In place of calculations or measurements, all entries below give a machine-learned model's estimate of what the named method would yield. Some random noise has been added.

If you need the binding energy of the complex for neutral defects (isolated defects minus complex) for Pd on Si's site next to interstitial C in zinc-blende SiGe (F-43m, an ordered alloy), ML-HSE06 gives about 1.61 eV.
The ML-HSE06 value of the pair binding energy (positive means attraction) for neutral defects for the Cu_i–Zn_i center in elemental silicon is 0.3 eV.
Based on ML-HSE06, the E_b (neutral defects, energy released on pairing) for the complex formed by zirconium at an interstitial site and a tungsten substitutional on silicon in zinc-blende SiGe (F4̄3m, chemically ordered alloy) is estimated at 2.3 eV.
In the ML-HSE06 description of the complex formed when one Pt atom in an interstitial position joins the As2V cluster in diamond cubic Si (Fd-3m), the incremental binding energy (separate cluster and interstitial minus the combined complex, all neutral) is 3.9 eV.
Q: What is the ML-HSE06 binding energy (positive if they attract) (between neutral defects) for Ru on Si's site next to Se on Si's site in diamond cubic Si (Fd-3m)? A: 1.9 eV.
The entry for interstitial N next to interstitial O in diamond cubic Si (Fd-3m) records the ML-HSE06 binding energy E_b (energy cost of separating the pair) for neutral defects as 1.34 eV.
